Surrogate-model predictions

## ZrO2 [P42/nmc], migration of interstitial ruthenium, tetragonal, charge +4
ML-predicted HSE06 results
activation energy for migration: 2.75 eV

## ZnTe [F-43m], migration of interstitial palladium, zinc-blende, charge +2
ML-estimated r2SCAN results
migration barrier: 0.64 eV